ML estimates for materials that may not exist (not calculations).

ML-r²SCAN run on cubic YFeAlIn (F-43m, #216) finished: T_vis of a 10 nm film = 25.7 %
ML-r²SCAN run on tetragonal ZrMnIr2 (P4/mmm, #123) finished: T_vis of a 10 nm film = 15.8 %
ML-r²SCAN run on Gd3ReTeAs2S2 (C2/m) finished: T_vis of a 10 nm film = 43.6 %
ML-r²SCAN run on cubic Ca2Au3PtGe4 (Pm-3m, #221) finished: T_vis of a 10 nm film = 37.4 %
ML-r²SCAN run on FeMnRhIr (F-43m) finished: T_vis of a 10 nm film = 12.7 %
ML-r²SCAN run on CaLa3ZnRh (P-43m) finished: T_vis of a 10 nm film = 30.4 %
ML-r²SCAN+rVV10 run on La2Sb2O (C2/m) finished: T_vis of a 10 nm film = 41.0 %
ML-r²SCAN run on monoclinic HfPd2Al6 (C2/m, #12) finished: T_vis of a 10 nm film = 15.4 %
ML-r²SCAN run on orthorhombic Zr3GaC (Cmcm, #63) finished: T_vis of a 10 nm film = 30.3 %
ML-r²SCAN run on rhombohedral YbGa4Ni12Rh (R-3m, #166) finished: T_vis of a 10 nm film = 24.0 %
ML-r²SCAN run on monoclinic MgV4S8 (C2/m, #12) finished: T_vis of a 10 nm film = 49.4 %
ML-r²SCAN run on CaSc3Rh8 (R3m) finished: T_vis of a 10 nm film = 17.3 %
ML-r²SCAN run on trigonal SiSn2GeIr4 (P-31c, #163) finished: T_vis of a 10 nm film = 28.6 %
ML-r²SCAN run on tetragonal V2RhSi2 (P4/mmm, #123) finished: T_vis of a 10 nm film = 19.5 %
ML-r²SCAN run on tetragonal TiMnAu4 (P4/mmm, #123) finished: T_vis of a 10 nm film = 26.4 %
ML-r²SCAN+rVV10 run on orthorhombic Hg2CdTe2S (Imm2, #44) finished: T_vis of a 10 nm film = 49.5 %
ML-r²SCAN run on monoclinic YPd4Au2 (Cm, #8) finished: T_vis of a 10 nm film = 25.5 %
ML-r²SCAN run on Al3N2 (R-3m) finished: T_vis of a 10 nm film = 62.3 %
ML-r²SCAN run on orthorhombic MgRu6In (Amm2, #38) finished: T_vis of a 10 nm film = 10.0 %
ML-r²SCAN run on hexagonal SrCu4Sb3 (P-6m2, #187) finished: T_vis of a 10 nm film = 26.9 %
ML-r²SCAN run on trigonal Ta7Sb2 (P-3m1, #164) finished: T_vis of a 10 nm film = 18.9 %
ML-r²SCAN run on tetragonal Pd8Si (I4/mmm, #139) finished: T_vis of a 10 nm film = 23.6 %
ML-r²SCAN run on monoclinic Ba7MgSn14 (C2/m, #12) finished: T_vis of a 10 nm film = 24.9 %
ML-r²SCAN run on orthorhombic Y2ScRu2 (Immm, #71) finished: T_vis of a 10 nm film = 20.7 %